These calculated values have been blurred a little, so none is exact

{"formula": "monoclinic gallium(III) oxide", "case": "S atom occupying an O lattice site adjacent to an interstitial Li atom", "xc": "approximate hybrid DFT (HSE06)", "association energy (energy released on pairing) for neutral defects [eV]": 0.35}
{"formula": "2H-aluminum nitride", "case": "Ca atom occupying an Al lattice site adjacent to a missing Al atom", "xc": "approximate hybrid DFT (HSE06)", "remark": "Ca_Al–v_Al(-4) may not be converged; Ca_Al–v_Al can rearrange into a lower defect", "(3-/4-) level relative to the valence band maximum [eV]": 3.5}
{"formula": "alpha-Al2O3", "sg": "R-3c", "case": "Y on Al's site next to interstitial H", "xc": "approximate hybrid DFT (HSE06)", "association energy (energy released on pairing) for Fermi level at the conduction band minimum [eV]": 0.67}
{"formula": "SiC", "sg": "F-43m", "case": "Pt migration by the interstitial mechanism, 3C, charge +2", "xc": "approximate DFT (r2SCAN)", "migration barrier in all three dimensions [eV]": 2.3}
{"formula": "HfO2", "sg": "Pca21", "case": "Ta on Hf's site next to Y on Hf's site", "xc": "approximate hybrid DFT (HSE06)", "(+/0) level's depth below the conduction band minimum [eV]": 5.52}
{"formula": "h-boron nitride", "case": "C atom occupying a B lattice site adjacent to a C atom occupying a B lattice site", "xc": "approximate hybrid DFT (HSE06)", "association energy (energy released on pairing) for (C_B–C_B)⁺ formed from C_B⁰ + C_B⁺ [eV]": 0.2}
{"formula": "quartz (silicon dioxide)", "sg": "#154", "case": "Mg atom occupying a Si lattice site adjacent to a N atom occupying an O lattice site", "xc": "approximate hybrid DFT (HSE06)", "remark": "Mg_Si–N_O can rearrange into a lower defect", "(2+/+) level's depth below the conduction band minimum [eV]": 5.72}
{"formula": "diamond cubic silicon", "sg": "#227", "case": "C at a substitutional site adjacent to N at a substitutional site", "xc": "approximate hybrid DFT (HSE06)", "association energy (energy released on pairing) for (C_Si–N_Si)⁰ formed from C_Si⁰ + N_Si⁰ [eV]": 0.54}
{"formula": "cubic gallium(III) arsenide", "case": "Ga on the As site adjacent to a Se atom occupying an As lattice site", "xc": "approximate hybrid DFT (HSE06)", "association energy (energy released on pairing) for (Ga_As–Se_As)⁰ formed from Ga_As⁻ + Se_As⁺ [eV]": 0.14}
{"formula": "ordered Hf₀.₅Zr₀.₅O₂", "sg": "#7", "case": "Mg atom occupying a Hf lattice site adjacent to a Si atom occupying a Hf lattice site, chemically ordered alloy", "xc": "approximate hybrid DFT (HSE06)", "association energy (energy released on pairing) for Fermi level in the middle of the gap [eV]": 0.29}
{"formula": "β-silicon nitride", "case": "P atom occupying a Si lattice site adjacent to a missing Si atom", "xc": "approximate hybrid DFT (HSE06)", "remark": "P_Si–v_Si can rearrange into a lower defect; v_Si(-4) may not be converged; v_Si can rearrange into a lower defect", "association energy (energy released on pairing) for (P_Si–v_Si)³⁻ formed from P_Si⁺ + v_Si⁴⁻ [eV]": 2.47}
{"formula": "GaN", "sg": "P63mc", "case": "Si migration by the interstitial mechanism, wurtzite, charge +2", "xc": "approximate DFT (r2SCAN)", "remark": "In r2SCAN a form with the displaced host atom further from the guest, or the host further rearranged, lies up to 0.3 eV below the lowest compact form", "migration energy for two-dimensional diffusion in the (0 0 1) plane [eV]": 1.13}
{"formula": "ZnTe", "sg": "F-43m", "case": "N on Te's site next to a vacancy of Zn", "xc": "approximate hybrid DFT (HSE06)", "remark": "N_Te–v_Zn(+1) can rearrange into a lower defect; the host may rearrange around N_Te–v_Zn(+1); N_Te–v_Zn can rearrange into a lower defect", "association energy (energy released on pairing) for (N_Te–v_Zn)⁺ formed from N_Te⁻ + v_Zn⁰ + 2 h⁺ [eV]": 0.39}
{"formula": "monoclinic ZrO2", "sg": "P21/c", "case": "Ga on Zr's site next to La on Zr's site", "xc": "approximate hybrid DFT (HSE06)", "association energy (energy released on pairing) for (Ga_Zr–La_Zr)²⁻ formed from Ga_Zr⁻ + La_Zr⁻ [eV]": -0.24}
{"formula": "rock-salt magnesia", "sg": "#225", "case": "interstitial H (Hᵢ) diffusion, 1- charge state", "xc": "approximate hybrid DFT (HSE06)", "migration barrier in all three dimensions [eV]": 0.78}
{"formula": "rhombohedral LAO", "case": "Ca atom occupying a La lattice site adjacent to a missing La atom", "xc": "approximate hybrid DFT (HSE06)", "remark": "the host may rearrange around Ca_La–v_La(0); Ca_La–v_La(-4) may not be converged", "(0/4-) level's depth below the conduction band minimum [eV]": 4.58}